# Surrogate-model predictions for materials that may not exist (not simulated directly)

ML-DFT (r2SCAN) gives a (20-25)-oriented Li6SnF12 surface in R-3 a γ_surf of 0.33 J m⁻².